Estimated by a model fitted to DFT

Formula & Theory & Remark & W$_{sep}$ [J/m2] \\
\hline
corundum-type In$_2$O$_3$ (11$\bar{2}$0)–Al (111) interface & surrogate r2SCAN+rVV10 & this method failed a lab check: a work of adhesion's change between two substrates & 1.91 \\
hexagonal Cd (10$\bar{1}$1)/ferroelectric orthorhombic HfO$_2$ (110) interface & surrogate r2SCAN+rVV10 & this method failed a lab check: work of separation & 0.84 \\
Ce(001) on Mo2N(101) (anti-anatase structure) & surrogate r2SCAN+rVV10 & this method has passed no lab check, and failed one on pairs that react & 3.84 \\
fcc Pt (111)/orthorhombic PdGe (101) interface & surrogate r2SCAN+rVV10 & - & 3.61 \\
P4/mmm Ba2Nb5O9(001) on I4/mcm Ba3TiS5(001) & surrogate r2SCAN+rVV10 & this method failed a lab check: work of separation & 0.89 \\
monoclinic Ta$_6$S (001)/A15 Nb$_3$Au (110) interface & surrogate r2SCAN+rVV10 & - & 5.68 \\
perovskite Ti$_3$AlC (100)/orthorhombic Si$_2$N$_2$O (010) interface & surrogate r2SCAN+rVV10 & this method failed a lab check: work of separation & 2.47 \\
C2/m HgCdO2(11-1) on Fm-3m LaP(100) & surrogate r2SCAN+rVV10 & - & 1.25 \\
hexagonal LaGa$_2$ (0001)/hexagonal ZnS (0001)A interface & surrogate r2SCAN+rVV10 & this method failed a lab check: work of separation & 1.7 \\
orthorhombic Ti$_3$B$_4$ (001)/hexagonal Ta$_3$AlC$_2$ (0001) interface & surrogate r2SCAN+rVV10 & - & 3.81 \\
TiSi (110)–NiAl (110) interface & surrogate r2SCAN+rVV10 & this method has passed no lab check, and failed one on pairs that react & 2.71 \\
tetragonal MoO$_2$ (101)/B2 HoRh (110) interface & surrogate r2SCAN+rVV10 & - & 2.94 \\
cubic BaTe (100)/orthorhombic SiS$_2$ (110) interface & surrogate r2SCAN+rVV10 & - & 0.22 \\
I4/mmm NbPd3(001) on P6/mmm LaCu2(0001) & surrogate r2SCAN+rVV10 & - & 3.45 \\
α-Ga (001)/trigonal Ag$_2$BaS$_2$ (0001) interface & surrogate r2SCAN+rVV10 & this method failed a lab check: work of separation & 1.17 \\
Pm-3m YMg(110) on P6222 CrSi2(10-10) & surrogate r2SCAN+rVV10 & this method failed a lab check: work of separation & 2.98 \\